Machine-learning estimates, not calculations

crystal, symmetry, system, method, result
m-zirconium(IV) oxide, -, aluminum–silicon defect pair (Al_Zr–Si_Zr), ML-HSE06, binding energy (positive if they attract) (Al_Zr(0) + Si_Zr(0) → Al_Zr–Si_Zr(0)) 0.79 eV
indium gallium zinc oxide, "P2/m, monoclinic", "tellurium–oxygen defect pair (Te_O–Oᵢ), compositionally ordered alloy", estimated HSE06, binding energy (positive if they attract) (between neutral defects) 0.37 eV
hexagonal gallium mononitride, -, chlorine–vacancy defect pair (Cl_N–V_N), surrogate HSE06, binding energy (positive if they attract) (Cl_N(+2) + v_N(+1) → Cl_N–v_N(+3)) -0.58 eV
sapphire (aluminum(III) oxide), -, arsenic–oxygen defect pair (As_O–Oᵢ), estimated HSE06, binding energy (positive if they attract) (Fermi level at mid-gap) 1.47 eV
bixbyite diindium trioxide, -, nitrogen–sulfur defect pair (N_O–S_O), ML-HSE06, binding energy (positive if they attract) (N_O(+1) + S_O(+2) → N_O–S_O(+3)) 1.53 eV
alpha-quartz silicon(IV) oxide, -, hafnium–scandium defect pair (Hf_Si–Sc_Si), ML-estimated HSE06, binding energy (positive if they attract) (between neutral defects) 0.34 eV
ordered Hf₀.₅Zr₀.₅O₂, "Pc, monoclinic", "sulfur–yttrium defect pair (S_O–Y_Zr), compositionally ordered alloy", estimated HSE06, binding energy (positive if they attract) (Fermi level at mid-gap) 0.07 eV
cubic boron nitride, -, lithium–sulfur defect pair (Li_B–S_N), ML-predicted HSE06, binding energy (positive if they attract) (Li_B(0) + S_N(+1) → Li_B–S_N(+1)) 1.37 eV